Estimates for ideal, clean interfaces

Ru (0001)/K2PdCl4 (100) / ML-predicted r2SCAN+rVV10 (remark: this method failed a lab check: work of separation) / ideal work of separation (W_sep): 0.65 J m-2
Pm-3n V3Ge(111) on Cmcm Pd3Te2(021) / ML-predicted r2SCAN+rVV10 / ideal work of separation (W_sep): 3.57 J m-2
Fm-3m Co2FeAl(100) on Pm-3m HfIr3(100) / ML-predicted r2SCAN+rVV10 / ideal work of separation (W_sep): 6.38 J m-2
HoMg (110)/FePt (100) / ML-predicted r2SCAN+rVV10 / ideal work of separation (W_sep): 4.08 J m-2
YRh2 (111)/ScRh3 (100) / ML-predicted r2SCAN+rVV10 / ideal work of separation (W_sep): 4.15 J m-2
BAs (110)/Ba2ZrS4 (101) / ML-predicted r2SCAN+rVV10 / ideal work of separation (W_sep): 0.66 J m-2
VNi3 (112)/CdF2 (111) / ML-predicted r2SCAN+rVV10 (remark: this method failed a lab check: work of separation) / ideal work of separation (W_sep): 1.32 J m-2
Ga2Se3 (010)/tetragonal BaTiO3 (110) / ML-predicted r2SCAN+rVV10 / ideal work of separation (W_sep): 1.02 J m-2
MoP (0001)/InNbO4 (010) / ML-predicted r2SCAN+rVV10 (remark: this method failed a lab check: work of separation) / ideal work of separation (W_sep): 2.49 J m-2
VRh3 (110)/Cu2SiSe3 (010) / ML-predicted r2SCAN+rVV10 (remark: this method failed a lab check: work of separation) / ideal work of separation (W_sep): 3.44 J m-2
Pt2Si3 (0001)/TaNi3 (100) / ML-predicted r2SCAN+rVV10 / ideal work of separation (W_sep): 3.91 J m-2
Co2FeSi (110)/ThS2 (100) / ML-predicted r2SCAN+rVV10 (remark: this method failed a lab check: work of separation) / ideal work of separation (W_sep): 1.48 J m-2
NiGe (001)/BaSnF6 (11-20) / ML-predicted r2SCAN+rVV10 (remark: this method failed a lab check: work of separation) / ideal work of separation (W_sep): 0.38 J m-2
Ta6S (10-1)/NaMgF3 (001) / ML-predicted r2SCAN+rVV10 (remark: this method failed a lab check: work of separation) / ideal work of separation (W_sep): 0.98 J m-2
Pd (111) bonded to Ti5Si3 (10−10) (Mn5Si3 structure) / ML-predicted r2SCAN+rVV10 (remark: this method has passed no lab check, and failed one on pairs that react) / separation work: 4.81 J m-2
I4/mmm Mn3Ga(001) on P63/mmc Zn(0001) / ML-predicted r2SCAN+rVV10 / ideal work of separation (W_sep): 2.71 J m-2
P21/m ZrTe3(001) on Pca21 CoAsS(010) / ML-predicted r2SCAN+rVV10 (remark: this method failed a lab check: work of separation) / ideal work of separation (W_sep): 0.43 J m-2
P4/nmm ZrSiSe(001) on P63/mmc Re(0001) / ML-predicted r2SCAN+rVV10 / ideal work of separation (W_sep): 1.63 J m-2
P-3m1 Ta2C(01-11) on Pnnm OsP2(001) / ML-predicted r2SCAN+rVV10 (remark: this method failed a lab check: work of separation) / ideal work of separation (W_sep): 3.47 J m-2
SrRuO3 (010)/LiBr (100) / ML-predicted r2SCAN+rVV10 (remark: this method failed a lab check: work of separation) / ideal work of separation (W_sep): 1.15 J m-2
NbGe2 (10-10)/MgCu2 (110) / ML-predicted r2SCAN+rVV10 / ideal work of separation (W_sep): 3.14 J m-2
AlB2 (10-12)/GaSb (110) / ML-predicted r2SCAN+rVV10 (remark: this method failed a lab check: work of separation) / ideal work of separation (W_sep): 1.25 J m-2
V (100)/Li2AgSb (100) / ML-predicted r2SCAN+rVV10 (remark: this method failed a lab check: work of separation) / ideal work of separation (W_sep): 1.98 J m-2
P63mc MoN(10-10) on R-3m PtCoO2(0001) / ML-predicted r2SCAN+rVV10 / ideal work of separation (W_sep): 5.28 J m-2
Ta (100)/TiW (111) [bcc (111)] / ML-predicted r2SCAN+rVV10 / ideal work of separation (W_sep): 4.8 J m-2
HoS (100)/HfW2 (111) / ML-predicted r2SCAN+rVV10 / ideal work of separation (W_sep): 2.53 J m-2
Fd-3m TiW(100) [bcc (100)] on Fd-3m LaRh2(111) / ML-predicted r2SCAN+rVV10 / ideal work of separation (W_sep): 3.43 J m-2
NbRh3 (111)/In (110) / ML-predicted r2SCAN+rVV10 / ideal work of separation (W_sep): 3.02 J m-2
P4/mcc NbTe4(100) on I4/mmm WSi2(001) / ML-predicted r2SCAN+rVV10 / ideal work of separation (W_sep): 0.93 J m-2
MoSi2 (101)/LiO (0001) / ML-predicted r2SCAN+rVV10 (remark: this method failed a lab check: work of separation) / ideal work of separation (W_sep): 1.14 J m-2
Nb (111)/PtSi (101) / ML-predicted r2SCAN+rVV10 / ideal work of separation (W_sep): 3.87 J m-2
TiAl3 (112)/hexagonal Co (0001) / ML-predicted r2SCAN+rVV10 / ideal work of separation (W_sep): 4.01 J m-2